Machine-learning estimates, not calculations

At the estimated r²SCAN+rVV10 level, P-3m1 SrMg2Bi2(0001) on R-3m BaSiF6(11-20) shows a work of interfacial separation of 0.52 J m⁻².
At the estimated r²SCAN+rVV10 level, Pd2Ge(10-10) covered by TiIr3(100) shows a work of interfacial separation of 4.48 J m⁻².